A fitted model's guesses for possibly hypothetical materials (not first-principles results):

Formula & Functional & Remark & Young's modulus [GPa] \\
\hline
a-Mo$_{62}$Zn$_{38}$ & ML-DFT (r2SCAN) & a learned potential made the glass; the modulus is about 15% above a fully relaxed glass's & 145 \\
a-Sn0.97Mg0.03OxNy (N/(N+O) = 0.19) & ML-r2SCAN+rVV10 & a learned potential made the glass & 120 \\
amorphous Zn89Mg5Al6 oxide & ML-r2SCAN+rVV10 & a learned potential made the glass & 90 \\
amorphous P54Sb24Ba22 oxide & ML-r2SCAN+rVV10 & a learned potential made the glass & 44.0 \\
a-Hf$_{85}$W$_{15}$ (ρ = 2.586 g/cm³) & ML-r2SCAN+rVV10 & a learned potential made the glass & 107 \\
amorphous Ge33In10Te37Se20 & ML-r2SCAN+rVV10 & a learned potential made the glass & 26.4 \\
amorphous Al9P5Te86 & ML-r2SCAN+rVV10 & a learned potential made the glass & 20.1 \\
amorphous Sn44Si29In27 oxide & ML-r2SCAN+rVV10 & a learned potential made the glass & 100 \\
a-Fe$_{72}$B$_{25}$La$_{3}$ & ML-DFT (r2SCAN) & a learned potential made the glass; the modulus is about 15% above a fully relaxed glass's & 166 \\
non-crystalline SrO-Ta$_{2}$O$_{5}$-SiO$_{2}$ (molar ratio 71.4:19:9.5) & ML-r2SCAN+rVV10 & a learned potential made the glass & 63 \\
non-crystalline Hf$_{0.61}$Zr$_{0.39}$O$_{1.63}$N$_{0.24}$ & ML-r2SCAN+rVV10 & a learned potential made the glass & 151 \\
non-crystalline Se$_{78}$Sb$_{13}$In$_{9}$ & ML-r2SCAN+rVV10 & a learned potential made the glass & 18.3 \\
non-crystalline Al$_{2}$O$_{3}$-SiO$_{2}$ (30.5 mol% SiO$_{2}$, balance Al$_{2}$O$_{3}$) & ML-r2SCAN+rVV10 & a learned potential made the glass & 141 \\
non-crystalline Sc$_{2}$O$_{3}$-P$_{2}$O$_{5}$ (molar ratio 70:30) & ML-r2SCAN+rVV10 & a learned potential made the glass & 100 \\
non-crystalline Se$_{69}$Ge$_{25}$Ga$_{6}$ & ML-r2SCAN+rVV10 & a learned potential made the glass & 16.1 \\
amorphous N46Ca54 at 2.539 g/cm³ & ML-r2SCAN+rVV10 & a learned potential made the glass & 71 \\
amorphous Si82C18 at 2.240 g/cm³ & ML-r2SCAN+rVV10 & a learned potential made the glass & 122 \\
non-crystalline Lu$_{2}$O$_{3}$-doped SiO$_{2}$ (10.5 mol% Lu$_{2}$O$_{3}$) & ML-r2SCAN+rVV10 & a learned potential made the glass & 70 \\
non-crystalline SnO$_{2}$-GeO$_{2}$-SiO$_{2}$ (24 mol% GeO$_{2}$ and 13 mol% SiO$_{2}$, balance SnO$_{2}$) & ML-r2SCAN+rVV10 & a learned potential made the glass & 97 \\
non-crystalline Ge$_{48}$Te$_{30}$As$_{15}$S$_{7}$ & ML-r2SCAN+rVV10 & a learned potential made the glass & 35.1 \\
non-crystalline W$_{72}$H$_{28}$ (ρ = 1.823 g/cm³) & ML-r2SCAN+rVV10 & a learned potential made the glass & 192 \\
a-W$_{62}$Co$_{19}$P$_{19}$ & ML-DFT (r2SCAN) & a learned potential made the glass; the modulus is about 15% above a fully relaxed glass's & 217 \\
amorphous Sb64Sn22Mg14 oxide & ML-r2SCAN+rVV10 & a learned potential made the glass & 101 \\
amorphous B81K19 oxide & ML-r2SCAN+rVV10 & a learned potential made the glass & 30.7 \\